Estimates, from a fitted model

Columns: ML-estimated band gap [eV]; ML-estimated compression modulus [GPa]
BiSe2Br5: 2.07 12.7
Cs5Sr3SbP4O17: 4.92 40.6
Ba2As2Ir2O11: 1.27 85
Cs2LiNbO4: 5.13 33.8
NaIn3O5: 3.31 134
Ba2YbIn2ClO6: 3.05 88
BaPr4Ti4O15: 3.66 155
Cd2SnS4: 2.17 48.6
La2.32Ba0.68Cu3O7.1: 1.59 120
Pm0.8Yb1.2O3: 4.42 149
W0.9Mo0.1O3: 2.71 101
P2Se2O: 2.45 14.2
Tl4Ga2HgTe10: 0.73 24.2
Zn0.92Mn0.08Te: 2.29 48.6
Ca6Gd4Te6Pb3S12: 1.57 44.9
(NI4)2PdCl2Br2 (Cmce): 1.26 11.0